Machine-learning estimates, not calculations

* Cr(110) deposited on OsB2(110) (ruthenium diboride structure): ML-estimated r2SCAN+rVV10 (remark: this method has passed no lab check, and failed one on pairs that react) work of separation 4.7 J/m²
* C2/m Ga4GeO8(001) on F-43m CdS(110): ML-estimated r2SCAN+rVV10 work of separation 0.49 J/m²
* fcc Pt(111)/cubic LaPd3(110) junction: ML-estimated r2SCAN+rVV10 work of separation 3.43 J/m²
* α-W(110)/hexagonal LaGa2(10-11) junction: ML-estimated r2SCAN+rVV10 work of separation 3.2 J/m²
* δ-Ni2Si(001)/GaSe(0001) [P63/mmc] junction: ML-estimated r2SCAN+rVV10 (remark: this method failed a lab check: work of separation) work of separation 0.69 J/m²
* α-V3S(101)/hexagonal Ta3AlC2(0001) junction: ML-estimated r2SCAN+rVV10 work of separation 4.27 J/m²
* orthorhombic V3B4(112)/bcc Na(100) junction: ML-estimated r2SCAN+rVV10 work of separation 1.17 J/m²
* P6/mmm HfB2(0001) on Fm-3m Au(111): ML-estimated r2SCAN+rVV10 work of separation 4.26 J/m²
* P63/mmc Mg(0001) on P63/mmc BaNiO3(10-10): ML-estimated r2SCAN+rVV10 (remark: this method failed a lab check: work of separation) work of separation 2.33 J/m²
* tetragonal HgCdTe2(001) [zincblende (100)]/monoclinic Al2O3(100) junction: ML-estimated r2SCAN+rVV10 work of separation 0.28 J/m²
* Zr(0001) deposited on V2C(111) (ζ-Fe2N structure): ML-estimated r2SCAN+rVV10 (remark: this method has passed no lab check, and failed one on pairs that react) work of separation 4.16 J/m²
* α-Th(110)/hexagonal Co(10-10) junction: ML-estimated r2SCAN+rVV10 work of separation 3.83 J/m²
* Os(0001) deposited on ZnF2(100) (rutile structure): ML-estimated r2SCAN+rVV10 (remark: this method has passed no lab check, and failed one on pairs that react) work of separation 0.86 J/m²
* Fm-3m ZrN(100) on I41/a CaZnF4(001): ML-estimated r2SCAN+rVV10 (remark: this method failed a lab check: work of separation) work of separation 1.43 J/m²
* Al(001) deposited on Li3PO4(110) (lithiophosphate structure): ML-estimated r2SCAN+rVV10 (remark: this method failed a lab check: a work of adhesion's change between two substrates) work of separation 0.36 J/m²
* tetragonal CoSn2(101)/monoclinic YNbO4(010) junction: ML-estimated r2SCAN+rVV10 (remark: this method failed a lab check: work of separation) work of separation 0.36 J/m²
* hexagonal Hf5Si3(0001)/trigonal MgBe2N2(0001) junction: ML-estimated r2SCAN+rVV10 (remark: this method failed a lab check: work of separation) work of separation 1.74 J/m²
* Al(111) deposited on MgF2(100) (rutile structure): ML-estimated r2SCAN+rVV10 (remark: this method failed a lab check: a work of adhesion's change between two substrates) work of separation 0.25 J/m²
* Fm-3m Rb2Se(111) on Pca21 Bi2MoO6(120): ML-estimated r2SCAN+rVV10 work of separation 0.68 J/m²
* R3m NiS(02-21) on Fm-3m K2Te(110): ML-estimated r2SCAN+rVV10 (remark: this method failed a lab check: work of separation) work of separation 0.62 J/m²
* cubic ScAuSn(110)/cubic KCl(100) junction: ML-estimated r2SCAN+rVV10 work of separation 0.52 J/m²
* monoclinic MoO2(010)/cubic YPd3(111) junction: ML-estimated r2SCAN+rVV10 work of separation 2.05 J/m²
* Ce(001) on N-ended Ta2N(−12−11) (ε-Fe2N structure): ML-estimated r2SCAN+rVV10 (remark: this method has passed no lab check, and failed one on pairs that react) work of separation 2.98 J/m²
* cubic Nb3Pt(100)/bcc Mo(110) junction: ML-estimated r2SCAN+rVV10 work of separation 5.01 J/m²